Estimated by a model fitted to DFT

A15 Nb3Au(110) grown on cubic Sc4C3(110) | ML-predicted r2SCAN+rVV10 (remark: this method failed a lab check: work of separation) | work of separation: 3.2 J/m²
face-centered cubic Au(110) grown on tetragonal HfSiS(001) | ML-predicted r2SCAN+rVV10 | work of separation: 0.9 J/m²